- Rb3Sc2RhS6 (C2/m): ML-r2SCAN shifted to the HSE06 gap energy at which direct absorption first reaches 10 per micrometre 2.95 eV
- Cs3Y2I9 (Pnna): ML-r2SCAN+rVV10 shifted to the HSE06 gap energy at which direct absorption first reaches 10 per micrometre 4.23 eV
- Bi2KSbS5 (Cmc21): ML-r2SCAN shifted to the HSE06 gap energy at which direct absorption first reaches 10 per micrometre 2.26 eV
- Hf(AsO4)F (C2/c): ML-r2SCAN shifted to the HSE06 gap energy at which direct absorption first reaches 10 per micrometre 7.24 eV